* WSi$_{2}$ (101) contact to CuBSe$_{2}$ (101): ML-r2SCAN+rVV10 with HSE06 band edges (remark: this method failed a lab check) n-type barrier height 1.62 eV
* solid solution of magnesium in silver at a temperature of 900 K: ML-DFT (r2SCAN) GB segregation free energy -0.13 eV
* Cr$_{2}$Al (I4/mmm, #139), (101) facet: an ML model of the study of adsorption in HSE06+D4 (starting from r2SCAN's structures) HSE06-D4 adsorption energy of CO -2.45 eV
* ZnCoSiO$_{4}$ (P4$_{1}$22, #91): ML-hybrid DFT (HSE06) electronic part of the relative permittivity (ε$_{el}$) 3.56
* W in Al at 550 K: ML-DFT (r2SCAN) GB segregation free energy -0.36 eV
* LiIn3Si2BiSb2Se8 (P-4m2), (113) surface: ML-r2SCAN+rVV10 surface formation energy 0.38 J m-2
* BiCuTe (R-3m, #166): ML-r2SCAN+rVV10 shear modulus G 12.8 GPa
* non-crystalline Cu–Si–P (74 at.% Cu, 15 at.% Si and 11 at.% P): ML-DFT (r2SCAN) (remark: a learned potential made the glass) mass per unit volume 7.34 g/cm3